Formula & Space group & Functional & ρλ product along the best axis [×10⁻¹⁶ Ω m²] \\
\hline
Nb2ScBa3O9 & P-3m1 & ML-DFT-r2SCAN & 27 \\
Au5In3Mn10Sc4Y8 & P-3m1 & ML-DFT-r2SCAN & 29 \\
PtCaSrBa & P21/c & ML-DFT-r2SCAN & 48 \\
Ce3Bi2Ge7 & P-62m & ML-DFT-r2SCAN & 21 \\
Ga4RhCu2Ca & R-3m & ML-DFT-r2SCAN & 9 \\
YNi2Ir & I4/mmm & ML-DFT-r2SCAN & 12 \\
SnZn3Zr3Sr4Na2 & Cmcm & ML-DFT-r2SCAN & 30 \\
CoSc4 & Pbcm & ML-DFT-r2SCAN & 24 \\